Read every value below as a machine-learned estimate of what the stated method would give, not as a calculation or measurement. Some random noise has been added.

For the interfacial dopant segregation energy of interstitial Cr at an interface site in the In/Ge (111) stack (remark: an idealized interface), estimated DFT-r2SCAN yields -1.80 eV.
Checked the estimated DFT-HSE06 complex binding energy (> 0 is attractive) for neutral defects for Ru on Si's site next to interstitial Pd in 3C-SiC (F-43m) and got about 2.40 eV.
Based on estimated DFT-HSE06, the pairing energy (positive if bound) for neutral defects for a vacant aluminum site adjacent to a phosphorus atom occupying an oxygen lattice site in rhombohedral AlLaO3 is estimated at 5.01 eV.
Based on estimated DFT-r2SCAN, the dopant segregation energy for the Ti_i defect at the Ge (111) face beneath a layer of PdSi (MnP type) (remark: an idealized interface) is estimated at -2.5 eV.
For the relaxed film-substrate work of separation for the Au (001)/V-terminated VB2 (0001) boundary decorated with N at 4.3 atoms per nm² (remark: this method has passed no lab check, and failed one on pairs that react), the estimated r2SCAN+rVV10 value is 2.3 J/m².
This section concerns substitutional As on the O site neighboring substitutional La on the Y site (AsO–LaY) in C-type yttrium sesquioxide, whose binding energy of the complex (neutral defects, positive means attraction) in estimated DFT-HSE06 is 0.3 eV.
The segregation energy (dopant energy at the best interface site minus that inside the semiconductor) obtained with estimated DFT-r2SCAN for an extra Ni atom between lattice sites where ScNiGa2 meets Si (001) (remark: an idealized interface) is -2.2 eV.
Estimated DFT-HSE06 predicts the interstitial trapping energy (energy before capture minus energy after, neutral charge states throughout) for an interstitial Nb atom held at a vacant site bordered by two P in substitutional positions in Ge (germanium) to be 3.5 eV.
The predicted bulk-to-interface segregation energy for the EuSi2/Ge (110) interface with interstitial Mo (remark: an idealized interface), using estimated DFT-r2SCAN, is -4.4 eV.
